Compound; Space group; Functional; Bulk modulus [GPa]
PaO(AsO4); Cmc21; ML-r2SCAN; 60
Fe3RhGe4; Pm, #6; ML-r2SCAN; 119